Output of a DFT surrogate (not first-principles results):

Sr3MgB4F20 (space group C2/c) / ML-r²SCAN+rVV10 shifted to the HSE06 gap / birefringence at 589 nm 0.0055
MgGa2I8 (space group C2/m) / ML-r²SCAN+rVV10 shifted to the HSE06 gap / birefringence at 589 nm 0.126
trifluorophosphine (PF3) (space group Cmcm) / ML-r²SCAN shifted to the HSE06 gap with spin–orbit coupling / birefringence at 589 nm 0.134
Fr2SiCl6 (space group Fm-3m) / ML-r²SCAN+rVV10 shifted to the HSE06 gap / birefringence at 589 nm 0.0025